Surrogate-model predictions

C [Fd-3m], interstitial Cu next to interstitial F; ML-estimated HSE06; binding energy (positive if they attract) (between neutral defects) 5.12 eV
wurtzite GaN [P63mc], F on N's site next to Lu on Ga's site; ML-estimated HSE06; binding energy (positive if they attract) (Fermi level at mid-gap) 0.43 eV
monoclinic HfO2 [P2_1/c], Cd_Hf-Na_i pair; ML-predicted HSE06; binding energy (positive if they attract) (Fermi level at the host's own trapped hole's level) 0.16 eV
4H-SiC [P63mc], F on C's site next to Ga on C's site; ML-HSE06; binding energy (positive if they attract) (between neutral defects) 3.31 eV
Si, P_Si-Cu_i pair; ML-HSE06; binding energy (positive if they attract) (P_Si(+1) + Cu_i(0) → P_Si–Cu_i(+1)) 0.05 eV
beta-Ga2O3, Na_Ga-V_Ga pair; estimated HSE06; binding energy (positive if they attract) (Na_Ga(0) + v_Ga(+1) → Na_Ga–v_Ga(+1)) 2 eV
2H-MoS2, Te_S-Cr_i pair; ML-estimated HSE06; binding energy (positive if they attract) (Fermi level at mid-gap) 0.02 eV
AlN, Mn_Al-Na_i pair; ML-estimated HSE06; binding energy (positive if they attract) (Fermi level at mid-gap) 0.87 eV
beta-Si3N4, Sc_Si-Fe_i pair; ML-HSE06; binding energy (positive if they attract) (Fermi level at mid-gap) 1.03 eV
monoclinic ZrO2 [P2_1/c], Ag_Zr-F_O pair; ML-estimated HSE06; binding energy (positive if they attract) (Ag_Zr(0) + F_O(+1) → Ag_Zr–F_O(+1)) 0.51 eV
α-quartz SiO2 [P3_221], Ca_Si-Mg_Si pair; ML-HSE06; binding energy (positive if they attract) (Ca_Si(0) + Mg_Si(0) → Ca_Si–Mg_Si(0)) 3.9 eV